Estimated by a model fitted to DFT

CaMg<sub>2</sub>N<sub>2</sub>(0001) [P-3m1]/Sc<sub>2</sub>O<sub>2</sub>S(0001) [P6<sub>3</sub>/mmc] stack | ML-estimated r2SCAN+rVV10 | W<sub>sep</sub>: 1.72 J m⁻²
Pd(111) [Fm-3m]/GaGeTe(0001) [R-3m] stack | ML-estimated r2SCAN+rVV10 (remark: this method failed a lab check: work of separation) | W<sub>sep</sub>: 1.26 J m⁻²